Machine-learning estimates, not calculations

m-HfO2, complex formed by a substitutional Ta impurity at the Hf site and Fe at an interstitial site / estimated HSE06 / binding energy Eb (Fermi level at the conduction band minimum, energy released on pairing) 0.23 eV
SiGe (F-43m), Mn migration by the interstitial mechanism, ordered zinc-blende, charge -1 / ML-estimated HSE06 / migration barrier 0.76 eV
quartz (SiO2) (P3221), complex formed by a substitutional Mg impurity at the Si site and a substitutional Zn impurity at the Si site / estimated HSE06 (remark: shallow levels aren't counted) / (−/2−) level relative to the valence band maximum 3.63 eV
β-Ga2O3 (C2/m), interstitial F next to interstitial O / ML-estimated HSE06 / binding energy Eb ((F_i-O_i)[+] formed from F_i[0] + O_i[+], energy released on pairing) 0.63 eV
HfZrO4 (Pc), complex formed by a substitutional Sr impurity at the Zr site and a substitutional Ti impurity at the Hf site, an ordered alloy / ML-predicted HSE06 (remark: shallow levels aren't counted) / (3−/4−) level relative to the valence band maximum 5.44 eV
bixbyite In2O3, complex formed by a substitutional Mo impurity at the In site and a substitutional P impurity at the In site / ML-predicted HSE06 / binding energy Eb ((Mo_In-P_In)[4+] formed from Mo_In[2+] + P_In[2+], energy released on pairing) -0.59 eV
AlAs, complex formed by a substitutional O impurity at the As site and a substitutional Se impurity at the As site / ML-predicted HSE06 / binding energy Eb ((O_As-Se_As)[0] formed from O_As[−] + Se_As[+], energy released on pairing) 0.84 eV
GaN, complex formed by a substitutional Cu impurity at the Ga site and a substitutional La impurity at the Ga site / ML-HSE06 (remark: shallow levels aren't counted) / (−/2−) level relative to the valence band maximum 1.81 eV